Surrogate-model predictions

β-silicon carbide, S–H complex (S(C)–H(i))
functional: estimated HSE
remark: shallow levels aren't counted
transition level ε(3+/+) measured from the VBM: 0.58 eV

wurtzite aluminum nitride (P63mc, No. 186), La–Fe complex (La(Al)–Fe(i))
functional: ML-predicted HSE
remark: shallow levels aren't counted
transition level ε(0/−) measured from the VBM: 5.59 eV

zinc-blende cadmium telluride (F-43m, No. 216), Hf–O complex (Hf(Cd)–O(i))
functional: ML-HSE
remark: shallow levels aren't counted
transition level ε(2+/0) measured from the VBM: 1.48 eV

m-hafnium oxide, Cd–Si complex (Cd(Hf)–Si(Hf))
functional: ML-HSE
remark: shallow levels aren't counted
transition level ε(−/2−) measured from the VBM: 1.39 eV

monoclinic zirconia (P21/c, No. 14), Al–Cd complex (Al(Zr)–Cd(Zr))
functional: ML-predicted HSE
remark: shallow levels aren't counted
transition level ε(−/3−) measured from the VBM: 1.76 eV

diamond-cubic germanium (Fd-3m, No. 227), Ni–Si complex (Ni(Ge)–Si(Ge))
functional: ML-predicted HSE
remark: shallow levels aren't counted
transition level ε(0/2−) measured from the VBM: 0.41 eV

2H-tungsten diselenide, La–H complex (La(W)–H(i))
functional: ML-predicted HSE
remark: shallow levels aren't counted
transition level ε(0/−) measured from the VBM: 0.66 eV

zinc-blende SiGe (F-43m), Au on Si's site next to a vacancy of Si, an ordered alloy
functional: ML-predicted HSE
remark: shallow levels aren't counted
transition level ε(2−/3−) measured from the VBM: 1.08 eV

alpha-quartz SiO2 (P3221), Sn on Si's site next to a vacancy of O
functional: ML-estimated HSE
remark: shallow levels aren't counted
transition level ε(0/−) measured from the VBM: 6.23 eV

hexagonal gallium nitride, S–vacancy complex (S(N)–Va(N))
functional: estimated HSE
remark: shallow levels aren't counted
transition level ε(+/0) measured from the VBM: 2.57 eV

HfZrO4 (Pc), Al on Hf's site next to Li on Zr's site, an ordered alloy
functional: estimated HSE
remark: shallow levels aren't counted
transition level ε(2−/4−) measured from the VBM: 2.03 eV

2H-MoS2 (P63/mmc), interstitial Cu next to interstitial Mo
functional: ML-estimated HSE
remark: shallow levels aren't counted
transition level ε(3+/+) measured from the VBM: 0.2 eV

fluorite ceria, Ca–Hf complex (Ca(Ce)–Hf(Ce))
functional: estimated HSE
remark: shallow levels aren't counted
transition level ε(+/0) measured from the VBM: 0.78 eV

diamond cubic silicon (Fd-3m, No. 227), As–Cr complex (As(Si)–Cr(i))
functional: ML-estimated HSE
remark: shallow levels aren't counted
transition level ε(+/0) measured from the VBM: 1.1 eV

theta-alumina, Br–Ga complex (Br(O)–Ga(Al))
functional: surrogate HSE
remark: shallow levels aren't counted
transition level ε(+/−) measured from the VBM: 5.92 eV

β-gallium oxide, Li–K complex (Li(Ga)–K(i))
functional: surrogate HSE
remark: shallow levels aren't counted
transition level ε(2+/+) measured from the VBM: 0.61 eV

calcium fluoride (Fm-3m, No. 225), Al–Na complex (Al(Ca)–Na(Ca))
functional: surrogate HSE
remark: shallow levels aren't counted
transition level ε(+/0) measured from the VBM: 0.99 eV

zinc-blende GaAs (F-43m), Br on As's site next to a vacancy of Ga
functional: ML-predicted HSE
remark: shallow levels aren't counted
transition level ε(+/0) measured from the VBM: 0.09 eV

zinc-blende InP (F-43m), N on P's site next to a vacancy of In
functional: ML-HSE
remark: shallow levels aren't counted
transition level ε(−/2−) measured from the VBM: 0.65 eV

carbon (Fd-3m, No. 227), Ge–In complex (Ge(C)–In(C))
functional: ML-HSE
remark: shallow levels aren't counted
transition level ε(0/−) measured from the VBM: 3.11 eV

bixbyite indium oxide, Co–Mn complex (Co(i)–Mn(i))
functional: estimated HSE
remark: shallow levels aren't counted
transition level ε(5+/4+) measured from the VBM: 0.69 eV

cubic scandium oxide (Ia-3, No. 206), C–Sr complex (C(Sc)–Sr(Sc))
functional: ML-predicted HSE
remark: shallow levels aren't counted
transition level ε(2−/4−) measured from the VBM: 5.04 eV

rhombohedral lanthanum aluminate (R-3c, No. 167), B–Nb complex (B(La)–Nb(La))
functional: ML-HSE
remark: shallow levels aren't counted
transition level ε(3+/2+) measured from the VBM: 0.21 eV

disilicon dinitride oxide (Cmc21, No. 36), Ag–B complex (Ag(Si)–B(Si))
functional: surrogate HSE
remark: shallow levels aren't counted
transition level ε(2−/3−) measured from the VBM: 3.27 eV